Formula & Symmetry & Functional & Dimensionless Fröhlich hole–phonon coupling constant \\
\hline
monoclinic As2 Cl1 O10 Y5 & C2/m, no. 12 & ML-r2SCAN & 8.1 \\
cubic As2 Cd1 Mg2 & I-43m, no. 217 & ML-r2SCAN & 0.74 \\